C-ended tungsten carbide-structured MoC(0001)–Zr(0001) interface
functional: ML-r2SCAN+rVV10
metal–substrate distance: 1.35 Å

wurtzite-structured AlN(101̄0)–Rh(111) interface
functional: ML-r2SCAN+rVV10
metal–substrate distance: 2.09 Å

anti-anatase-structured Mo₂N(101)–Nb(110) interface
functional: ML-r2SCAN+rVV10
metal–substrate distance: 1.38 Å

Pt(111) on N-ended MoN(11−20) (δ-MoN structure)
functional: ML-r2SCAN+rVV10
metal–substrate distance: 1.26 Å

Ag(111) on LiYF4(101) (scheelite structure)
functional: ML-r2SCAN+rVV10
metal–substrate distance: 2.35 Å

NiAl(110) on B-ended ScB2(0001) (aluminium diboride structure)
functional: ML-r2SCAN+rVV10
metal–substrate distance: 1.76 Å

rock salt-structured NaCl(110)–Pd(111) interface
functional: ML-r2SCAN+rVV10
metal–substrate distance: 2.56 Å

Cu(001) on LaPO4(001) (monazite structure)
functional: ML-r2SCAN+rVV10
metal–substrate distance: 1.77 Å

X2 oxyorthosilicate-structured Y₂SiO₅(001)–Nb(110) interface
functional: ML-r2SCAN+rVV10
metal–substrate distance: 1.87 Å

MnP-structured NiGe(111)–Ni(001) interface
functional: ML-r2SCAN+rVV10
metal–substrate distance: 1.69 Å

Pd(111) on N-ended Ta2N(−12−11) (ε-Fe2N structure)
functional: ML-r2SCAN+rVV10
metal–substrate distance: 1.45 Å

berlinite-structured GaPO₄(011̄2)–Li(110) interface
functional: ML-r2SCAN+rVV10
metal–substrate distance: 0.88 Å